Estimates for ideal, clean interfaces

| crystal | functional | remark | work of separation W_sep [J m⁻²] |
|---|---|---|---|
| cubic LaMg2(100) on top of cubic MgSe(100) | ML-predicted r2SCAN+rVV10 | this method failed a lab check: work of separation | 0.86 |
| orthorhombic ZrGe2(010) on top of monoclinic Ni3Sn4(20-1) | ML-predicted r2SCAN+rVV10 | - | 2.47 |
| P63/mmc PtSb(10-10) on P63/m Nb3Se4(10-10) | ML-predicted r2SCAN+rVV10 | - | 1.12 |
| orthorhombic YGe(010) on top of tetragonal Zr2Ni(101) | ML-predicted r2SCAN+rVV10 | - | 2.6 |
| cubic ZrIr3(100) on top of ε-GaSe(0001) | ML-predicted r2SCAN+rVV10 | this method failed a lab check: work of separation | 1.24 |
| B2 TbMg(100) on top of monoclinic CuAl(001) | ML-predicted r2SCAN+rVV10 | - | 2.98 |
| cubic NbC(100) on top of cubic LuNiSb(100) | ML-predicted r2SCAN+rVV10 | this method failed a lab check: work of separation | 1.89 |
| hexagonal Ho(0001) on top of hexagonal CaAgAs(10-10) | ML-predicted r2SCAN+rVV10 | this method failed a lab check: work of separation | 2.53 |
| Mg(0001)/delafossite-structured PtCoO2(11−20) interface | ML-predicted r2SCAN+rVV10 | this method has passed no lab check, and failed one on pairs that react | 2.76 |
| monoclinic TaSe3(10-1) on top of bcc Na(110) | ML-predicted r2SCAN+rVV10 | - | 1.14 |
| I-43m Pd16S7(110) on Pm-3m HfRu(110) | ML-predicted r2SCAN+rVV10 | - | 3.72 |
| hexagonal Sm(0001) on top of tetragonal Sr3SiO5(101) | ML-predicted r2SCAN+rVV10 | this method failed a lab check: work of separation | 1.67 |
| Pm-3m LaMg(100) on P-6m2 NbN(10-12) | ML-predicted r2SCAN+rVV10 | - | 3.22 |
| Fd-3m LiGa(110) on I41md NbP(001) | ML-predicted r2SCAN+rVV10 | - | 2.7 |
| Pnma NdScO3(100) on P63/mmc WS2(0001) | ML-predicted r2SCAN+rVV10 | - | 0.49 |
| cubic K2O(111) on top of orthorhombic MoO3(100) | ML-predicted r2SCAN+rVV10 | - | 0.83 |
| trigonal CaI2(0001) on top of cubic BaO(100) | ML-predicted r2SCAN+rVV10 | - | 0.21 |
| tetragonal Ta2Si(211) on top of fcc Ag(111) | ML-predicted r2SCAN+rVV10 | - | 2.67 |
| RuAl(110) on Y2SiO5(−111) (X2 oxyorthosilicate structure) | ML-predicted r2SCAN+rVV10 | this method failed a lab check: a work of adhesion's change between two substrates | 1.22 |
| hcp Er(0001) on top of orthorhombic MoP2(010) | ML-predicted r2SCAN+rVV10 | - | 3.36 |
| rhombohedral KErS2(0001) on top of trigonal CaI2(0001) | ML-predicted r2SCAN+rVV10 | - | 0.18 |
| monoclinic MoO2(010) on top of hexagonal V2AlC(0001) | ML-predicted r2SCAN+rVV10 | - | 4.38 |
| AuCu3-type TmIn3(100) on top of hexagonal Mg(0001) | ML-predicted r2SCAN+rVV10 | - | 1.5 |
| Td-WTe2(001) on top of cubic LaCd(110) | ML-predicted r2SCAN+rVV10 | - | 1.09 |
| tetragonal Mo3B2(110) on top of delafossite PtCoO2(0001) | ML-predicted r2SCAN+rVV10 | - | 6.67 |
| P6/mmm LaCu2(0001) on Pnma InSbS3(001) | ML-predicted r2SCAN+rVV10 | this method failed a lab check: work of separation | 2.26 |
| rhombohedral B6As(10-11) on top of monoclinic HfZrO4(001) [ferroelectric hafnia (100)] | ML-predicted r2SCAN+rVV10 | - | 2.26 |
| Cmce Bi2TeO6(110) on C2/c CaAl4O7(100) | ML-predicted r2SCAN+rVV10 | - | 2.4 |
| fcc Cu(110) on top of trigonal La2O3(0001) | ML-predicted r2SCAN+rVV10 | this method failed a lab check: work of separation | 1.25 |
| tetragonal Nb3Si(100) on top of monoclinic Ta2Te3(20-1) | ML-predicted r2SCAN+rVV10 | - | 1.45 |
| TiAl(101)/Ta-terminated TaN(0001) (tungsten carbide type) interface | ML-predicted r2SCAN+rVV10 | this method has passed no lab check, and failed one on pairs that react | 4.72 |
| Pnma GdGaO3(001) on Fm-3m ScN(100) | ML-predicted r2SCAN+rVV10 | - | 1.28 |